Estimates for ideal, clean interfaces

## La(001)/HfO2(001) (baddeleyite structure) interface
ML-predicted r2SCAN+rVV10 results
remark: this method failed a lab check: a work of adhesion's change between two substrates
ideal work of separation: 2.2 J m⁻²

## Cmcm LaRh(010) on Pn-3m Ag2O(110)
ML-predicted r2SCAN+rVV10 results
remark: this method failed a lab check: work of separation
ideal work of separation: 3.2 J m⁻²

## P4/nmm PaAs2(001) on P-3m1 CaZn2As2(10-11)
ML-predicted r2SCAN+rVV10 results
remark: this method failed a lab check: work of separation
ideal work of separation: 0.9 J m⁻²

## Fm-3m DyH2(111) on P63/mmc Ta2GaC(0001)
ML-predicted r2SCAN+rVV10 results
ideal work of separation: 2.7 J m⁻²

## tetragonal CuMnAs(100)/fluorite-type NiSi2(111) interface
ML-predicted r2SCAN+rVV10 results
ideal work of separation: 2.4 J m⁻²

## P42/mnm FeGa3(101) on C2/m BaBiO3(111)
ML-predicted r2SCAN+rVV10 results
ideal work of separation: 2.6 J m⁻²

## cubic LaNi2(100)/C15 MgCu2(110) interface
ML-predicted r2SCAN+rVV10 results
ideal work of separation: 2.9 J m⁻²

## Pm-3m LaCd(111) on Fd-3m SrPd2(111)
ML-predicted r2SCAN+rVV10 results
ideal work of separation: 2.7 J m⁻²

## I-42m V3S(110) on F-43m GaAs(110)
ML-predicted r2SCAN+rVV10 results
remark: this method failed a lab check: work of separation
ideal work of separation: 1.7 J m⁻²

## half-Heusler VFeSb(100)/defect chalcopyrite ZnIn2Se4(100) interface
ML-predicted r2SCAN+rVV10 results
ideal work of separation: 1.7 J m⁻²

## orthorhombic InGaN2(010) [wurtzite (10-10)]/trirutile ZnSb2O6(101) interface
ML-predicted r2SCAN+rVV10 results
ideal work of separation: 1.4 J m⁻²

## Cd(0001) on MgSiN2(100) (β-NaFeO2 structure)
ML-predicted r2SCAN+rVV10 results
remark: this method failed its lab check
ideal work of separation: 1 J m⁻²

## trigonal Sc2C(01-11)/monoclinic CuAl(10-1) interface
ML-predicted r2SCAN+rVV10 results
ideal work of separation: 2.7 J m⁻²

## orthorhombic RuB2(001)/4H SiC(11-20) interface
ML-predicted r2SCAN+rVV10 results
remark: this method failed a lab check: work of separation
ideal work of separation: 3 J m⁻²

## hexagonal Mg(0001)/orthorhombic Rb2PtS2(011) interface
ML-predicted r2SCAN+rVV10 results
remark: this method failed a lab check: work of separation
ideal work of separation: 0.4 J m⁻²

## hexagonal ZrNi3(0001)/cubic CoSi(111) interface
ML-predicted r2SCAN+rVV10 results
ideal work of separation: 4.1 J m⁻²

## tetragonal Zr2Ni(211)/rhombohedral MoB2(10-11) interface
ML-predicted r2SCAN+rVV10 results
ideal work of separation: 5.5 J m⁻²

## F-43m NbFeSb(110) on F-43m BAs(110)
ML-predicted r2SCAN+rVV10 results
ideal work of separation: 2 J m⁻²

## Fm-3m SrSe(100) on I-42m Zr3GeO8(001)
ML-predicted r2SCAN+rVV10 results
ideal work of separation: 0.6 J m⁻²

## MAX-phase Ti2AlN(10-10)/fcc Rh(111) interface
ML-predicted r2SCAN+rVV10 results
ideal work of separation: 3.2 J m⁻²

## PuBr3-type DyCl3(010)/cubic BaF2(111) interface
ML-predicted r2SCAN+rVV10 results
ideal work of separation: 0.2 J m⁻²

## tetragonal BiOCl(001)/monoclinic Bi2In4S9(100) interface
ML-predicted r2SCAN+rVV10 results
ideal work of separation: 0.2 J m⁻²

## monoclinic TaSb2(10-1)/rhombohedral CsGeI3(11-20) interface
ML-predicted r2SCAN+rVV10 results
remark: this method failed a lab check: work of separation
ideal work of separation: 0.3 J m⁻²

## anti-ThCr2Si2-type Gd2BiO2(001)/triclinic CaGe2O5(010) interface
ML-predicted r2SCAN+rVV10 results
remark: this method failed a lab check: work of separation
ideal work of separation: 2.2 J m⁻²